Estimates for ideal, clean interfaces

## cubic CoAl(100)/tetragonal NbP(101)
ML-predicted r2SCAN+rVV10 results
ideal work of separation (W$_{sep}$): 5.09 J/m^2